Machine-learning estimates, not calculations

The (B<sub>Ga</sub>–Ge<sub>Ga</sub>) defect complex in monoclinic Ga<sub>2</sub>O<sub>3</sub> was studied in ML-HSE06 hybrid DFT (remark: shallow levels aren't counted), where its transition level ε(2+/+) measured down from the CBM equals 3.89 eV.